These calculated values have been blurred a little, so none is exact.

The value we adopt for the approximate DFT-HSE06 (0/−1) level relative to the valence band maximum of the nitrogen–nitrogen complex (Nᵢ–Nᵢ) in GaN (gallium mononitride) (remark: at or just beyond a band edge in HSE06) is 3.49 eV.
The entry for Se replacing Ge or Si at the interface between Ge and the Si(001) substrate (1.69×10¹⁴ cm⁻²) records the approximate DFT-r2SCAN E(Si site, 2nd atomic layer of Si) − E(main interface site) as about 0.11 eV.
With the approximate r2SCAN+rVV10 with HSE06 band edges functional, the VBO (SnO₂ − Ba₃W₂O₉) for tetragonal SnO₂(101) on rhombohedral Ba₃W₂O₉(112̄0) works out to about -0.62 eV.
The approximate DFT-r2SCAN result for the interfacial segregation energy (Ge bulk reference) of O in an interfacial interstitial site of the Si₀.₅Ge₀.₅/Ge(001) heterostructure (1.55×10¹⁴ cm⁻²) (remark: the alloy is an ordered stand-in) is -1.73 eV.
Here the work of adhesion W_adh for rigid separation for HfTe₂/MoSSe monolayer (S side down) is given by approximate r2SCAN+rVV10 as about 0.1 J/m².
Method: approximate LDA (VASP, on a learned potential's structure, grain ang: 14, mesh ang: 30, relaxed ang: 9); property: segregation energy per defect; structure: a Σ3(111) molybdenum grain boundary modeled in a 2-fold supercell with an interstitial carbon impurity at site 1; value: about -2.3 eV.
The short answer is that the approximate HSE06 with spin–orbit coupling CBO (Hg₀.₄₃₇₅Cd₀.₅₆₂₅Se − Cd₀.₆₈₇₅Mg₀.₃₁₂₅Se₀.₉₃₇₅Te₀.₀₆₂₅) for Cd₀.₆₈₇₅Mg₀.₃₁₂₅Se₀.₉₃₇₅Te₀.₀₆₂₅/HgₓCd₁₋ₓSe (x = 0.4375) on MgSe₀.₆₈₇₅Te₀.₃₁₂₅(110) is -0.73 eV.
The (+5/+2) level relative to the valence band maximum for the chlorine–oxygen complex (Cl_O–Oᵢ) in sapphire (aluminum(III) oxide) (remark: Cl_O–O_i(+5) can rearrange into a lower defect; Cl_O–O_i(+5) has rearranged away from the named sites; Cl_O–O_i(+5) may not be converged), according to approximate PBE0, is 0.7 eV.
System: Ga replacing Ge or Si at the interface between Ge and the Si(110) substrate (0.8×10¹⁴ cm⁻²); functional: approximate DFT-r2SCAN; interfacial segregation energy (Si bulk reference): about -0.4 eV.
The approximate DFT-r2SCAN energy barrier for three-dimensional migration for Znᵢ migration in GaAs (gallium monoarsenide) (q = 0) is 0.98 eV.
Approximate HSE06 with spin–orbit coupling puts the CBO (Zn₀.₄₃₇₅Mg₀.₅₆₂₅S − ZnSe) for ZnSe/ZnₓMg₁₋ₓS (x = 0.4375) on GaAs(001) at 0.09 eV.
Q: What is the approximate DFT-r2SCAN (+2/0) level relative to the valence band maximum for N on O's site next to interstitial H in hexagonal La2O3 (P-3m1) (remark: the host may rearrange around N_O–H_i(+2))? A: 0.47 eV.
Within the approximate DFT-r2SCAN approximation, the energy barrier for three-dimensional migration for Hᵢ migration in ZnTe (zinc telluride) (q = +1) takes the value 0.20 eV.
Approximate DFT-HSE06 | C on Si's site next to O on C's site in 4H-SiC (P63mc) | (+1/0) level relative to the valence band maximum | about 2.68 eV
